Note: every value here is a machine-learned estimate of the named method's result; none was calculated or measured. Some random noise has been added.

For ZrSiO₄ (101) covered first with boron at a coverage of 0.85 ML and then with Sn (100) (remark: not checked against measurements), we find the ML-estimated r2SCAN meta-GGA relaxed work of separation (cost per unit area of detaching the film, with the impurity on the more favourable face) to be 0.5 J m⁻².
What does ML-estimated r2SCAN+rVV10 give for the relaxed separation work (lower of the values for leaving the impurity on the film or on the substrate) of the Pb (111)/Ti-terminated Ti₅Si₃ (101̄1) interface with hydrogen impurities at 6.6e14 cm⁻² (remark: this method has passed no lab check, and failed one on pairs that react)? 1.1 J m⁻².
When NaCl (001) covered first with a sheet density of 9.0e14 aluminum atoms per cm² and then with Ta (110) (remark: this method failed a lab check: a work of adhesion's change between two substrates) is treated with ML-estimated r2SCAN+rVV10, the relaxed adhesion energy (work per area to split the interface, minimized over which surface keeps the impurity) is 0.43 J m⁻².
The ML-estimated r2SCAN+rVV10 value of the relaxed work of separation for the Au (111)-on-B-terminated W₂B (001) interface carrying 8.7e14 atoms/cm² of nitrogen (remark: this method has passed no lab check, and failed one on pairs that react) is 1.06 J m⁻².
Using ML-estimated r2SCAN+rVV10, we find that the relaxed interfacial work of separation for the Ir (001)/NaF (001) boundary decorated with sulfur at an areal density of 11.7 nm^-2 (remark: this method failed a lab check: a work of adhesion's change between two substrates) is 0.4 J m⁻².
The ML-estimated r2SCAN+rVV10 number for the relaxed separation energy per unit area of the Al (001)/MgB₂ (101̄1) interface with fluorine at 1.5 atoms per nm² (remark: this method has passed no lab check, and failed one on pairs that react) is 2.05 J m⁻².
In the ML-estimated r2SCAN+rVV10 description of an overlayer of Sr (111) on Ta₂C (011̄1) with 5.0 atoms of carbon per square nanometre at the buried interface (remark: this method has passed no lab check, and failed one on pairs that react), the relaxed work of separation is about 2.6 J m⁻².
At the ML-estimated r2SCAN+rVV10 level, the work of separation after relaxation for Cr (110) bonded to NbN (001) with an amount of sulfur equivalent to 0.30 ML in between (remark: this method has passed no lab check, and failed one on pairs that react) is 0.82 J m⁻².
The relaxed separation work (lower of the values for leaving the impurity on the film or on the substrate) that ML-estimated r2SCAN meta-GGA assigns to CuAu (101) on SnO₂ (101) with titanium at a coverage of 2/3 ML between them (remark: not checked against measurements) is about 1.9 J m⁻².
For reference, the ML-estimated r2SCAN meta-GGA relaxed separation work (lower of the values for leaving the impurity on the film or on the substrate) for the W (110)-on-RhSi (001) interface carrying 3.4 sulfur atoms per square nanometre (remark: not checked against measurements) is 1.48 J m⁻².
According to ML-estimated r2SCAN+rVV10, the interfacial work of separation for an overlayer of Pd (111) on polar orthorhombic hafnia-structured HfO₂ (210) with 13.1 atoms of phosphorus per square nanometre at the buried interface (remark: this method failed a lab check: a work of adhesion's change between two substrates) equals 0.77 J m⁻².
As for the interface between Au (001) and IrO₂ (110) containing zirconium at a dose of 1.4e15 cm^-2 (remark: not checked against measurements), the relaxed work of separation with ML-estimated r2SCAN meta-GGA comes out at 3.5 J m⁻².
